# Output of a DFT surrogate (not calculations)

With an ML model of a dielectric-dependent hybrid+SOC, we obtain for β-Ga$_{1.25}$Al$_{0.75}$O$_{3}$/β-Ga$_{0.75}$Al$_{1.25}$O$_{3}$, pseudomorphic on β-AlGaO$_{3}$(010) (remark: this method failed a lab check) an electron barrier from the first layer into the second of 0.5 eV.
With ML-r2SCAN, we obtain for the (021) face of N$_{5}$C$_{6}$ (Cmmm) a work function of 5.9 eV.
With ML-r²SCAN+rVV10, we obtain for RbMgH$_{2}$ (P4/mbm) a formation energy of -0.2 eV/atom.
With ML-r2SCAN, we obtain for Tm2Ir2Cu (Immm) a plasma frequency of 3.9 eV.